Machine-learning estimates, not calculations

| Compound | Symmetry | System | Method | Remark | Transition level above valence band (-1/-3) [eV] |
|---|---|---|---|---|---|
| HfO2 | Pca21 | Cd on Hf's site next to Lu on Hf's site | surrogate DFT-HSE06 | shallow levels aren't counted | 1.46 |